Calculated results with some random noise added

1. 4H-silicon carbide, vanadium substitutional on Si next to a C vacancy: approximate hybrid DFT (HSE06) binding energy (positive if they attract) (Fermi level at the conduction band's bottom) 1.99 eV
2. β-gallium(III) oxide [C2/m], N_O-Ti_Ga complex: approximate hybrid DFT (HSE06) (remark: N_O–Ti_Ga(+5) may not be converged; N_O–Ti_Ga(+4) may not be converged; the host may rearrange around N_O–Ti_Ga(+5)) transition level above valence band (+5/+4) 0.17 eV
3. alpha-quartz silica, C_Si-V_Si complex: approximate hybrid DFT (HSE06) (remark: C_Si–v_Si(-4) may not be converged; C_Si–v_Si can rearrange into a lower defect; v_Si(-4) may not be converged) binding energy (positive if they attract) (C_Si(0) + v_Si(-4) → C_Si–v_Si(-4)) 0.65 eV
4. diamond cubic Si [Fd-3m], Ge on Si's site next to interstitial N: approximate hybrid DFT (HSE06) transition level above valence band (+1/0) 1.15 eV
5. wurtzite AlN [P63mc], Ca on Al's site next to a vacancy of N: approximate hybrid DFT (HSE06) binding energy (positive if they attract) (between neutral defects) 4.84 eV